Calculated results with some random noise added

Q: What does approximate HSE06 give for the iron–tin complex (Fe_Ga–Sn_Ga) in GaN?
A: The E_c − ε(0/+) is 0.67 eV.